Estimates, from a fitted model

ML-estimated formation enthalpy [eV/atom]
Nd₀.₈La₀.₂CoO₂.₉₈₅ is -2.58
Ni3Sn2F14 is -2.47
NaSb2 is -0.26
Na₂CrSe₄ is -0.77
CdRu₂O₆ [Pbcn, No. 60] is -1.09
F₆Rb₂Fe is -2.68
Ge₃ZnBr₁₄ is -0.79
Nb₇S₈ is -1.13
HfMgAl₃N₅ is -1.66
SbSCl is -0.62
TlHoF4 is -3.46
K₄Zr₂Nb₂O₁₁ is -3.00
HoAuO₃ [Pnma, No. 62] is -2.10
NiGeSe₃ is -0.38
LiGaF₄ is -3.07
SmGaSe₃ is -1.47